Al8P6Te3 (space group Cmme) was studied in ML-DFT-r2SCAN, where its low-frequency dielectric constant equals 10.2.
Within ML-DFT-r2SCAN, Pr3O4I (space group Cmcm) is found to have a low-frequency dielectric constant of 13.6.
Within ML-r2SCAN and r2SCAN+rVV10, Sc2BaTe4 (space group Pnma) is found to have a low-frequency dielectric constant of 18.1.
Within ML-r2SCAN and r2SCAN+rVV10, Sn3BaS4 (space group R-3m) is found to have a low-frequency dielectric constant of 103.